Read every value below as a machine-learned estimate of what the stated method would give, not as a calculation or measurement. Some random noise has been added.

The short answer is that the ML-estimated HSE06 pair binding energy for W at an interstitial site paired with Br occupying one Ge site at nearest-neighbour distance in Ge (remark: all defects neutral) is 2.20 eV.
The ML-estimated HSE06 functional places the neutral-state binding energy for the Ta-on-Si substitution paired with an extra Ag atom between lattice sites at nearest-neighbour distance in Si (Fd-3m) at 0.92 eV.
ML-estimated HSE06 | a vacancy with three Zn and one In on neighbouring lattice sites in Ge (Fd-3m) | overall cluster binding energy (all species neutral, positive when more stable than the fully separated parts) | 4.12 eV
Our ML-estimated HSE06 estimate of the neutral-pair binding energy for a pair of adjacent defects in wurtzite BeO comprising the Cl_O substitutional defect and a vacant Be site is 7.58 eV.
Applied to a film of W(110) on Hf-ended orthorhombic perovskite-type SrHfO3(101) with Cl at a dose of 1.2e15 cm^-2 at the interface (remark: not checked against measurements), ML-estimated r2SCAN gives the interfacial work of separation (both surfaces relaxed, impurity retained by the one that binds it more strongly) as 0.2 J/m2.
The ML-estimated r2SCAN value of the relaxed adhesion energy (work per area to split the interface, minimized over which surface keeps the impurity) for Pd(111) bonded to Ti-ended TiB2(0001) (aluminium diboride structure) with 3/4 ML of C in between (remark: not checked against measurements) is about 2.5 J/m2.
For interstitial Co bound to a monovacancy with four Zn substituted in its first shell in Si (Fd-3m), the incremental binding energy (separate cluster and interstitial minus the combined complex, all neutral) at the ML-estimated HSE06 level of theory is 1.6 eV.
Here the relaxed work of separation for an overlayer of NiAl(110) on N-ended TaN(11-21) (ε-TaN structure) with 5.7e14 Si atoms per square centimetre at the buried interface (remark: this method has passed no lab check, and failed one on pairs that react) is given by ML-estimated r2SCAN+rVV10 as about 2.45 J/m2.
Using ML-estimated r2SCAN, we find that the best-site segregation energy (interface minus semiconductor interior) for the Sn_Si substitutional defect at the interface between TaNi3 (relaxed from COD 1522612) and Si(001) (remark: an idealized interface) is about -0.55 eV.
Based on ML-estimated r2SCAN, the interfacial work of separation (both surfaces relaxed, impurity retained by the one that binds it more strongly) for rock salt-type NaCl(001) coated with Pb(111), with 2.4 atoms of Cl per square nanometre at the boundary (remark: not checked against measurements) is estimated at about 0.10 J/m².
The ML-estimated HSE06 result for the binding energy (neutral pair relative to its separate neutral parts, positive if bound) of an interstitial Zr atom paired with substitutional Re on the Si site at nearest-neighbour distance in SiGe, ordered as zinc blende (the real alloy is random) is about 2.2 eV.
The table lists the ML-estimated HSE06 pair binding strength (energy by which the neutral pair lies below its separate neutral constituents) for SiGe, ordered as zinc blende (the real alloy is random) containing substitutional H on the Si site and the Zr-on-Si substitution as nearest neighbours as about 1.83 eV.
Modelling Zn at a site normally held by Si at the plane of contact between amorphous In0.9P0.1O1.6 and Si(001) (remark: an idealized interface; a learned potential made the glass) with ML-estimated r2SCAN, one finds that the dopant segregation energy (positive if the dopant prefers the semiconductor interior to every interface site) is -0.6 eV.
Q: What is the ML-estimated HSE06 defect-pair binding energy (all species neutral, positive for attraction) for a single As atom replacing Ge and a single Nb interstitial on neighbouring sites in SiGe? A: about 0.37 eV.
The ML-estimated r2SCAN number for the relaxed work of adhesion of the RuAl(110)/aluminium diboride-type YB2(10-11) boundary decorated with B impurities at 2.1e14 cm⁻² (remark: not checked against measurements) is about 3.2 J/m².
The entry for an extra Nb atom between lattice sites where Er5Si3 meets Si(001) (remark: an idealized interface) records the ML-estimated r2SCAN interface segregation energy as -2.1 eV.
Here the trapping energy (energy released when the neutral cluster binds one more neutral interstitial) for a single Al3V defect in germanium with C at an interstitial site attached is given by ML-estimated HSE06 as about 5.7 eV.
